These calculated values have been blurred a little, so none is exact

Q: What does approximate HSE give for a carbon-on-oxygen substitution (CO) in monoclinic HfZrO4 (Pc, #7) (chemically ordered alloy)?
A: The transition level ε(3+/2+) measured from the VBM is 3.02 eV.